monoclinic Ca14NaO32Ru (C2/m) by ML-r2SCAN -> optical dielectric constant 3.8
triclinic CsH4O5Sb (P-1) by ML-HSE06 -> optical dielectric constant 2.5